Predictions of a model fitted to DFT (not calculations):

With ML-r²SCAN+rVV10 on a learned potential's paths, we obtain for Hg diffusion via vacancies in ordered Mg0.75Hg0.25S [No. 132] (ion charge: 2, path: the easiest) a migration barrier of 0.9 eV.
With ML-r²SCAN+rVV10, we obtain for a (101) slab of O2PdRb5Te [No. 123] an ionization energy of 1.7 eV.
With ML-PBEsol, we obtain for ordered Sr0.5Ca0.5Fe2P2 [No. 4] a bulk modulus of 107 GPa.
With ML-r2SCAN, we obtain for amorphous Sn84P7Zn4Al5 oxide (remark: a learned potential made the glass) a static dielectric constant of 14.
With ML-r²SCAN with HSE06's shift, we obtain for amorphous Ti60Y20Si16B4 oxynitride with 15% N (remark: a learned potential made the glass; this method failed a lab check) a predicted Tauc gap of 3.7 eV.
Calculations on Sr (111) bonded to LiTaO3 (10−10) with ML-r²SCAN+rVV10 (remark: this method failed a lab check) yield a work of separation of 1.3 J/m².
Calculations on Y0.5Bi0.5ScO3/BaTiO3 on LSAT(001) with an ML model of a dielectric-dependent hybrid + spin-orbit coupling (remark: this method failed a lab check) yield an electron barrier from the first layer into the second of -1.8 eV.
Calculations on Co55Zr23Ni5B17 metallic glass with ML-r2SCAN (remark: a learned potential made the glass) yield a formation energy of -0.1 eV/atom.
With ML-r²SCAN with HSE06 band edges, we obtain for the Ni2B/diamond (001) interface (remark: this method failed a lab check) an electron barrier of 4.5 eV.
With ML-HSE06, we obtain for CuScOS [P21/c] a predicted band gap of 2.5 eV.
Calculations on AgAu3Y2 [No. 8] with ML-r2SCAN yield a bulk modulus of 97 GPa.
With ML-r²SCAN+rVV10 with HSE06 band edges, we obtain for the hexagonal TaB2 (10-11)/cubic Li2AgSb (110) contact (remark: this method failed a lab check) an electron barrier of 0.8 eV.